Calculated results with some random noise added

At the approximate r2SCAN level, V_Al-mediated Sc_Al diffusion in aluminium nitride (AlN) (-3 charge state) shows a migration energy in the (0 0 1) plane of 2.59 eV.